Approximate values from a learned model for known or invented materials.

A neutral Ta vacancy in TaCu2Au3 (P4/mmm) (Ta-rich) was studied in ML-r2SCAN, where its ΔEf equals 1.33 eV.